Estimates, from a fitted model

Columns: ML-estimated direct gap E_g^d [electron-volts]; ML-estimated energy of formation [eV/atom]
SiAg2ZnSe4, 2.31 -0.48
Eu3Ag2Sn2Te0.2S7.8, 2.15 -1.24
Sr1.85Ba0.15GeN2, 1.39 -0.81
TaCaSb2O8, 4.50 -2.40
Li1.95Na0.05Fe2Mo3O12, 1.97 -1.98
SnSe0.07S0.93, 1.27 -0.51
K2Ca3Sn2Se8, 2.52 -1.38
Ba3Sc2SiSe4, 0.94 -1.78
Cd3S2Cl2, 3.76 -0.99
SbS, 1.16 -0.27
LiSnP, 1.62 -0.44
B0.9Ga1.1O3 (C2/m), 6.57 -2.47
Rb6SI4, 3.54 -1.55
Ge0.36Sn0.64Se (Pnma), 0.97 -0.40
Cu0.3Na2.7Fe2Se4, 1.10 -0.81
Ba8Cd2TeSe2S7, 2.86 -2.03
Bi0.18Sb1.82Te3, 0.16 -0.13
Y3AgSiO7, 4.63 -3.29
KLaCdS3, 3.64 -1.68
SiCBr2N2, 6.28 -0.31
CaCoRe2TeO11, 2.84 -1.82
Ca2YbO4, 2.87 -3.36
La0.42Bi1.58S3, 1.31 -0.74
LaMoN3, 1.91 -1.05
Ba0.52Sr0.48TiO3 (Pm-3m), 3.68 -3.44
CGa2, 2.00 0.12
PbGe6Te10 (P3221), 0.79 -0.18
PbNCl, 3.30 -0.34
Mg0.8Zn0.2SiN2, 6.03 -1.33
Rb2AgSb(ClBr2)2, 2.78 -1.28
Au0.04Hg2.96Te2Cl2, 2.73 -0.50
BiS0.69Se0.31I, 1.47 -0.39